These calculated values have been blurred a little, so none is exact

Q: What does approximate HSE06 hybrid DFT give for a pair made of a carbon atom occupying a nitrogen lattice site and a calcium atom occupying a gallium lattice site (CN–CaGa) in GaN?
A: The (−/2−) charge transition level above the VBM is 2.98 eV.